Source of all values: a machine-learned model estimating the named method's output, not calculations or measurements. Some random noise has been added.

Estimated separation energy per unit area (after relaxation, impurity kept on the side that minimizes the energy) for a film of zinc(0001) on B-ended ditungsten boride (001) (CuAl2 structure) with 2/3 ML of F at the interface (remark: not checked against measurements) (ML-estimated DFT (r2SCAN)): 0.4 J m⁻².
Property: pair binding energy for neutral defects (isolated defects minus complex); system: the Sr–H complex (Sr_{Ge}–H_{i}) in zinc-blende SiGe (F-43m, no. 216, ordered alloy phase); ML-estimated hybrid DFT (HSE06) value: about 2.4 eV.
At the ML-estimated hybrid DFT (HSE06) level, the neutral-interstitial binding energy for a single Au interstitial held at the vacancy-dopant cluster Se2V in Si is 3.9 eV.
Modelling a vacancy of Hf next to interstitial Au in monoclinic HfO2 (P21/c) with ML-estimated hybrid DFT (HSE06), one finds that the E_bind for neutral pair from neutral constituents (positive if bound) is about 7.2 eV.
